Estimates, from a fitted model

For each compound: ML-estimated band gap [eV]; ML-estimated Vickers hardness [gigapascals]; ML-estimated Young's modulus [gigapascals]; ML-estimated heat of formation [eV atom⁻¹]; ML-estimated thermal conductivity [W/(m K)]
CuCl0.7Br0.3, 3.1, 0.65, 30, -0.65, 0.63
Si0.75Hf0.25F4, 9.8, 3.3, 38, -3.5, 2.0
KZn4Au5Se12, 1.3, 1.3, 39, -0.38, 0.9
InK(WS4)2, 2.2, 1.7, 23, -0.69, 1.5
CuLu3NaO6 [P-1], 2.3, 10, 170, -3.0, 2.3
NiGeBN3, 2.7, 16, 260, -0.41, 15
EuSeCl [P63mc], 1.7, 1.9, 54, -2.2, 1.6
Cs0.25Sm2CuP0.75S4 [Cmcm], 2.0, 3.9, 90, -1.6, 0.9
Sm9In3Sb2B6O30, 4.0, 7.5, 140, -3.0, 1.6
K0.8Cs0.2PrS2, 3.5, 1.9, 62, -2.1, 2.1
Cs0.25Rb0.75SnAsS5, 2.2, 1.1, 29, -0.62, 0.8
Tm2SnAs2Se7, 1.2, 1.9, 51, -1.0, 0.79
Ag1.648Cu0.412Zn1.02Ge0.57Si0.41Se4, 1.7, 2.3, 53, -0.42, 0.46
CsPbBr0.61Cl2.39, 2.8, 0.45, 22, -1.6, 0.38
La0.9216Ce0.0384FeO3, 2.1, 7.7, 200, -2.9, 5.1
Rb1.2K0.8PdI6, 1.1, 0.61, 12, -0.8, 0.62